crystal, functional, remark, electron injection barrier [eV]
Pt (100) (Fm-3m) on top of Ca3P4 (010) (Fdd2), ML-r2SCAN+rVV10 with HSE06 band edges, this method failed a lab check, 0.74
C (0001) (P63/mmc) on top of BeSe (110) (F-43m), ML-r2SCAN+rVV10 with HSE06 band edges, this method failed a lab check, 1.32
MnPt (110) (P4/mmm) on top of LiI (100) (Fm-3m), ML-r2SCAN+rVV10 with HSE06 band edges, this method failed a lab check, 2.71
LaRh (010) (Cmcm) on top of GaGeTe (0001) (R-3m), ML-r2SCAN+rVV10 with HSE06 band edges, this method failed a lab check, 0.23
P-62m TaN(11-20) on Cmcm La3TaO7(100), ML-r2SCAN+rVV10 with HSE06 band edges, this method failed a lab check, 4.29
Fm-3m Cu(110) on I4/mmm Ba4Sb2O(001), ML-r2SCAN+rVV10 with HSE06 band edges, this method failed a lab check, 0.09
P63/mmc Zn(0001) on Pnma Sr2Si(001), ML-r2SCAN+rVV10 with HSE06 band edges, this method failed a lab check, 0.45
Ag (111) (Fm-3m) on top of Y6WO12 (10-11) (R-3), ML-r2SCAN+rVV10 with HSE06 band edges, this method failed a lab check, 0.83
Ni3S2 (01-12) (R32) on top of MoS2 (0001) (R3m), ML-r2SCAN+rVV10 with HSE06 band edges, this method failed a lab check, 0.55
LaRh2 (100) (Fd-3m) on top of BeS (111)B (F-43m), ML-r2SCAN+rVV10 with HSE06 band edges, this method failed a lab check, 1.48
YPt3 (111) (Pm-3m) on top of SrCaGe (100) (Pnma), ML-r2SCAN+rVV10 with HSE06 band edges, this method failed a lab check, 0.45
Ti2GaN (10-10) (P63/mmc) on top of BiGaZnO4 (11-20) (R3m), ML-r2SCAN+rVV10 with HSE06 band edges, this method failed a lab check, 0.43
Au (110) (Fm-3m) on top of GeF2 (101) (P212121), ML-r2SCAN+rVV10 with HSE06 band edges, this method failed a lab check, 2.48
SrTl (110) (Pm-3m) on top of Sb2Se3 (100) (Pnma), ML-r2SCAN+rVV10 with HSE06 band edges, this method failed a lab check, 0.26
TiSb2 (112) (I4/mcm) on top of GeS (100) (Pnma), ML-r2SCAN+rVV10 with HSE06 band edges, this method failed a lab check, 0.85
P63/mmc Sr(10-11) on Fm-3m Li3Sb(110), ML-r2SCAN+rVV10 with HSE06 band edges, this method failed a lab check, 0.25
"TbZn (110) (Pm-3m) on top of MgSb2O6 (001) (P42/mnm), lattice match 2", ML-r2SCAN+rVV10 with HSE06 band edges, this method failed a lab check; 4f levels left out, 0.04
Nb3Si2 (110) (P4/mbm) on top of CaF2 (111) (Fm-3m), ML-r2SCAN+rVV10 with HSE06 band edges, this method failed a lab check, 2.66
Ta2C (0001) (P-3m1) on top of La4Ti3O12 (0001) (R-3), ML-r2SCAN+rVV10 with HSE06 band edges, this method failed a lab check, 0.32
Li (110) (Im-3m) on top of Nb2O5 (001) (C2/c), ML-r2SCAN+rVV10 with HSE06 band edges, this method failed a lab check, 0.23
Ta (110) (Im-3m) on top of CeO2 (110) (Fm-3m), ML-r2SCAN+rVV10 with HSE06 band edges, this method failed a lab check, 0.64
Hf (0001) (P63/mmc) on top of KAuO2 (010) (Pmmm), ML-r2SCAN+rVV10 with HSE06 band edges, this method failed a lab check, 1.97
V (110) (Im-3m) on top of YCuO2 (11-22) (P63/mmc), ML-r2SCAN+rVV10 with HSE06 band edges, this method failed a lab check, 1.59
P4/mmm MnAl(101) on Fm-3m Rb2Se(110), ML-r2SCAN+rVV10 with HSE06 band edges, this method failed a lab check, 0.31
P4/nmm ZrS(001) on P41212 MgAs4(100), ML-r2SCAN+rVV10 with HSE06 band edges, this method failed a lab check, 0.74
VN (100) (Fm-3m) on top of SnO (001) (P4/nmm), ML-r2SCAN+rVV10 with HSE06 band edges, this method failed a lab check, -0.34
Ag (100) (Fm-3m) on top of MgTa2O6 (100) (P42/mnm), ML-r2SCAN+rVV10 with HSE06 band edges, this method failed a lab check, 0.34
RuO2 (100) (P42/mnm) on top of KMgF3 (100) (Pm-3m), ML-r2SCAN+rVV10 with HSE06 band edges, this method failed a lab check, 5.03
Ti (0001) (P63/mmc) on top of Ag2BaS2 (0001) (P-3m1), ML-r2SCAN+rVV10 with HSE06 band edges, this method failed a lab check, -0.05
Co2MnSi (111) (Fm-3m) on top of CeO2 (111) (Fm-3m), ML-r2SCAN+rVV10 with HSE06 band edges, this method failed a lab check, 0.78
"Pd7Se2 (001) (P21/c) on top of K2SnCl6 (100) (Fm-3m), lattice match 2", ML-r2SCAN+rVV10 with HSE06 band edges, this method failed a lab check, 0.69
"RuAl (110) (Pm-3m) on top of Sr2TiO4 (001) (I4/mmm), lattice match 2", ML-r2SCAN+rVV10 with HSE06 band edges, this method failed a lab check, 0.40